# Values estimated by a neural network

a-Sc$_{0.8}$Ti$_{0.2}$O$_{1.6}$ in contact with 3C-SiC
functional: ML-r2SCAN with hybrid band edges
remark: a learned potential made the glass; this method failed a lab check
electron barrier: 2.01 eV

amorphous Si0.9Sc0.1O1.19N0.51 on GaN
functional: ML-r2SCAN with hybrid band edges
remark: a learned potential made the glass; this method failed a lab check
electron barrier: 3.25 eV

a-Ta$_{0.7}$Si$_{0.3}$O$_{2.35}$ in contact with InGaAs$_2$
functional: ML-r2SCAN with hybrid band edges
remark: a learned potential made the glass; this method failed a lab check
electron barrier: 2.22 eV

a-Zn$_{0.5}$Nb$_{0.5}$O$_{1.27}$N$_{0.32}$ in contact with 4H-SiC
functional: ML-r2SCAN with hybrid band edges
remark: a learned potential made the glass; this method failed a lab check
electron barrier: -0.45 eV

amorphous Al0.6Zr0.4O1.03N0.44 on GaN
functional: ML-r2SCAN with hybrid band edges
remark: a learned potential made the glass; this method failed a lab check
electron barrier: 1.33 eV

amorphous Ga0.8Nb0.2O1.7 on 4H-SiC
functional: ML-r2SCAN with hybrid band edges
remark: a learned potential made the glass; this method failed a lab check
electron barrier: -0.25 eV

a-Al$_{0.5}$Ge$_{0.5}$O$_{1.5}$N$_{0.17}$ in contact with ML MoS$_2$
functional: ML-r2SCAN with hybrid band edges
remark: a learned potential made the glass; this method failed a lab check
electron barrier: 1.08 eV

a-Gd$_{0.9}$Sr$_{0.1}$O$_{1.45}$ in contact with Si
functional: ML-r2SCAN with hybrid band edges
remark: a learned potential made the glass; this method failed a lab check
electron barrier: 1.44 eV

amorphous Lu0.9Y0.1O1.5 on GaN
functional: ML-r2SCAN with hybrid band edges
remark: a learned potential made the glass; this method failed a lab check
electron barrier: 1.28 eV

a-Ba$_{0.6}$Hf$_{0.4}$O$_{1.4}$ in contact with 4H-SiC
functional: ML-r2SCAN with hybrid band edges
remark: a learned potential made the glass; this method failed a lab check
electron barrier: 0.16 eV

a-Zr$_{0.9}$Hf$_{0.1}$O$_2$ in contact with Ge$_7$Sn
functional: ML-r2SCAN with hybrid band edges
remark: a learned potential made the glass; this method failed a lab check
electron barrier: 2.54 eV

a-Hf$_{0.7}$Al$_{0.3}$O$_{1.85}$ in contact with InGaSb$_2$
functional: ML-r2SCAN with hybrid band edges
remark: a learned potential made the glass; this method failed a lab check
electron barrier: 3.09 eV

a-Lu$_{0.7}$In$_{0.3}$O$_{0.91}$N$_{0.39}$ in contact with 4H-SiC
functional: ML-r2SCAN with hybrid band edges
remark: a learned potential made the glass; this method failed a lab check
electron barrier: -1.18 eV

a-Si$_{0.8}$Ta$_{0.2}$O$_{1.8}$N$_{0.2}$ in contact with ML MoS$_2$
functional: ML-r2SCAN with hybrid band edges
remark: a learned potential made the glass; this method failed a lab check
electron barrier: 2.02 eV

a-Nb$_{0.5}$Zr$_{0.5}$O$_{1.37}$N$_{0.59}$ in contact with GaN
functional: ML-r2SCAN with hybrid band edges
remark: a learned potential made the glass; this method failed a lab check
electron barrier: 0.18 eV

amorphous Ta0.7Ca0.3O1.25N0.53 on GaN
functional: ML-r2SCAN with hybrid band edges
remark: a learned potential made the glass; this method failed a lab check
electron barrier: 1.00 eV

a-Al$_{0.5}$Zr$_{0.5}$O$_{1.27}$N$_{0.32}$ in contact with GaN
functional: ML-r2SCAN with hybrid band edges
remark: a learned potential made the glass; this method failed a lab check
electron barrier: 1.37 eV

a-Ga$_2$Zr$_2$O$_7$ in contact with InGaAs$_2$
functional: ML-r2SCAN with hybrid band edges
remark: a learned potential made the glass; this method failed a lab check
electron barrier: 2.08 eV

a-Ta$_{0.5}$Ti$_{0.5}$O$_{1.64}$N$_{0.41}$ in contact with 4H-SiC
functional: ML-r2SCAN with hybrid band edges
remark: a learned potential made the glass; this method failed a lab check
electron barrier: -0.47 eV

a-B$_{0.5}$Ti$_{0.5}$O$_{1.07}$N$_{0.46}$ in contact with GaN
functional: ML-r2SCAN with hybrid band edges
remark: a learned potential made the glass; this method failed a lab check
electron barrier: 1.03 eV

a-Tm$_{0.7}$Al$_{0.3}$O$_{0.91}$N$_{0.39}$ in contact with 4H-SiC
functional: ML-r2SCAN with hybrid band edges
remark: a learned potential made the glass; this method failed a lab check; 4f levels left out
electron barrier: 0.09 eV

a-Sc$_2$Ti$_2$O$_7$ in contact with In$_2$AsP
functional: ML-r2SCAN with hybrid band edges
remark: a learned potential made the glass; this method failed a lab check
electron barrier: 2.04 eV

a-Si$_{0.7}$Mg$_{0.3}$O$_{1.03}$N$_{0.44}$ in contact with GaN
functional: ML-r2SCAN with hybrid band edges
remark: a learned potential made the glass; this method failed a lab check
electron barrier: 2.88 eV

a-Al$_2$Mg$_2$O$_5$ in contact with InAlAs$_2$
functional: ML-r2SCAN with hybrid band edges
remark: a learned potential made the glass; this method failed a lab check
electron barrier: 1.64 eV